KTi6O12 [C2/m]
functional: ML-DFT-PBEsol
phonon-limited resistivity at 300 K: 161 μΩ cm

BaPd2Bi2 [P4/mmm]
functional: ML-DFT-r2SCAN
phonon-limited resistivity at 300 K: 36.8 μΩ cm

Dy4Ir7Ca6 [Im-3m, #229]
functional: ML-DFT-r2SCAN
phonon-limited resistivity at 300 K: 35.1 μΩ cm

La8Y4Ga9Sn3 [F-43m, #216]
functional: ML-DFT-r2SCAN
phonon-limited resistivity at 300 K: 264 μΩ cm

HoAlCu7Pt21 [I4/mmm, #139]
functional: ML-DFT-PBEsol
phonon-limited resistivity at 300 K: 24.0 μΩ cm

Dy2GePdH2 [Amm2, #38]
functional: ML-DFT-r2SCAN
phonon-limited resistivity at 300 K: 33.7 μΩ cm

Sc3Al8Sn4Ir2Rh [I4/mcm]
functional: ML-DFT-r2SCAN
phonon-limited resistivity at 300 K: 59 μΩ cm

NdRuAl2 [P2_1/m, #11]
functional: ML-DFT-r2SCAN
phonon-limited resistivity at 300 K: 53 μΩ cm

MgTiZn6Cu [I4/mmm]
functional: ML-DFT-r2SCAN
phonon-limited resistivity at 300 K: 19.7 μΩ cm

FeCo4Ni3 [I4/mmm, #139]
functional: ML-DFT-r2SCAN
phonon-limited resistivity at 300 K: 3.02 μΩ cm

TiHg2 [I422, #97]
functional: ML-DFT-r2SCAN
phonon-limited resistivity at 300 K: 59 μΩ cm

Ba3Ag2Ga4 [C2/m, #12]
functional: ML-DFT-r2SCAN
phonon-limited resistivity at 300 K: 101 μΩ cm

Sr2Zn2Ge3C [P63/mmc]
functional: ML-DFT-r2SCAN
phonon-limited resistivity at 300 K: 55 μΩ cm

ZrIn [P4/mmm, #123]
functional: ML-DFT-r2SCAN
phonon-limited resistivity at 300 K: 15.1 μΩ cm

BaMn2P4 [Immm]
functional: ML-DFT-r2SCAN
phonon-limited resistivity at 300 K: 69 μΩ cm

Sc3Au4 [R-3, #148]
functional: ML-DFT-r2SCAN
phonon-limited resistivity at 300 K: 49 μΩ cm